Machine-learned estimates follow: all values approximate what the named method would give, and none is a calculation or measurement. Some random noise has been added.

The ML-HSE06 value of the binding energy (drop in energy from two distant neutral defects to one neutral pair) for an interstitial Pd atom adjacent to the V_O defect in rutile GeO2 is 4.1 eV.
As for Si3N4 containing S on the N sublattice and Sb substituting for N as nearest neighbours, the pair binding strength (energy by which the neutral pair lies below its separate neutral constituents) with ML-HSE06 comes out at 0.26 eV.
In ML-HSE06, the neutral complex binding energy associated with Ti at an interstitial site paired with an interstitial Al atom at nearest-neighbour distance in anatase TiO2 is -0.7 eV.
This section concerns the 1NN complex of an interstitial H atom with Zn at an interstitial site in zinc-blende BAs, whose pair stabilization energy (energy saved by combining two neutral defects into a neutral complex) in ML-HSE06 is 1.5 eV.
With ML-HSE06, the pair binding energy for one Ca atom in place of a host Ga atom and the Be_Ga substitutional defect in adjacent positions in the zinc-blende GaSb lattice (remark: all defects neutral) is 0.7 eV.
